Mg₃CdO₄ in Pmn2₁ (absolute temperature 300 K) was studied in ML-DFT (r2SCAN), where its median free path (heat carriers) equals 124 nm.